Approximate values from a learned model (not first-principles results)

Sc2Cu3Zn [P-3m1]
functional: ML-r2SCAN meta-GGA
interband contribution to ε_2 at 1.5 eV: 13.3

Zr4MnCu3 [P4/mmm]
functional: ML-r2SCAN meta-GGA
interband contribution to ε_2 at 1.5 eV: 18.8

Rb2Si3Ge3Rh12 [No. 164]
functional: ML-r2SCAN meta-GGA
interband contribution to ε_2 at 1.5 eV: 20.4

TiPdZn [P4/mmm]
functional: ML-r2SCAN meta-GGA
interband contribution to ε_2 at 1.5 eV: 30.3